Predictions of a model fitted to DFT for known or invented materials (not calculations).

ML-r2SCAN+U predicts that the (110) surface of Pd2CoNbO6 in Fm-3m (from the bulk band edges) has an IP of 6.02 eV.

ML-HSE gives the (10-1) surface of Rb3La2YS6 in C2/m (from the bulk band edges) an IP of 5.29 eV.

ML-r²SCAN predicts that the (100) facet of HfRhSb in F-43m (from the bulk band edges) has an IP of 4.26 eV.

ML-HSE predicts that the (10-10) surface of Mg3Nb6O11 in P-3m1 (from the bulk band edges) has an IP of 4.11 eV.

ML-r2SCAN+U gives the (011) surface of SrGe2O3 in Immm (from the bulk band edges) an IP of 3.75 eV.

ML-HSE gives the (001) facet of Sr2VSe4 in P21/m (from the bulk band edges) an IP of 4.21 eV.

ML-r²SCAN predicts that the (101) facet of ScGaP2 in I-42d (from the bulk band edges) has an IP of 4.98 eV.

ML-r2SCAN+rVV10 gives the (001) facet of CsBiSiS4 in P21/c (from the bulk band edges) an IP of 4.10 eV.

ML-HSE predicts that the (010) facet of TaMoO4 in Cmmm (from the bulk band edges) has an IP of 5.52 eV.

ML-r2SCAN+rVV10 gives the (10-1) surface of C8H6N6NiZn in C2/c (from the bulk band edges) an IP of 6.64 eV.

ML-HSE predicts that the (131) surface of SrTeO4 in Cmce (from the bulk band edges) has an IP of 7.97 eV.

ML-HSE gives the (11-20) surface of MnSnF6 in P312 (from the bulk band edges) an IP of 8.94 eV.